Machine-learning estimates, not calculations

surrogate HSE06 hybrid DFT gives a substitutional C impurity at the Hf site neighboring a substitutional I impurity at the O site (CHf–IO) in monoclinic hafnium oxide (remark: shallow levels aren't counted) an ε(+1/-1) − Ev of 3.99 eV.